Estimated by a model fitted to DFT

| formula | method | remark | result |
|---|---|---|---|
| BN(0001) (layered boron nitride type) with an Al<sub>3</sub>Sc(111) overlayer | estimated r2SCAN+rVV10 | this method failed its lab check | work of interfacial separation per unit area 0.33 J/m² |
| NbAu<sub>2</sub>(11-20) [P6/mmm] on a ScTe(10-10) [P6<sub>3</sub>/mmc] substrate | estimated r2SCAN+rVV10 | - | interface separation energy 1.36 J/m² |
| Nb<sub>2</sub>GaC(0001) [P6<sub>3</sub>/mmc] on a CuAu(110) [P4/mmm] substrate | estimated r2SCAN+rVV10 | - | interface separation energy 4.43 J/m² |
| P63/mmc Mg(10-11) on P4/mmm TaRu(111) | estimated r2SCAN+rVV10 | - | interface separation energy 3.22 J/m² |
| Pnma SrRuO3(010) on Fm-3m LuS(100) | estimated r2SCAN+rVV10 | - | interface separation energy 4.34 J/m² |
| K(110) on ZrO2(110) (polar orthorhombic hafnia structure) | estimated r2SCAN+rVV10 | this method failed a lab check: a work of adhesion's change between two substrates | work of interfacial separation per unit area 0.61 J/m² |
| P-6m2 MoC(10-10) on P213 PdGa(110) | estimated r2SCAN+rVV10 | - | interface separation energy 2.92 J/m² |
| Fddd TiGe2(001) on F-43m GaSb(110) | estimated r2SCAN+rVV10 | this method failed a lab check: work of separation | interface separation energy 1.11 J/m² |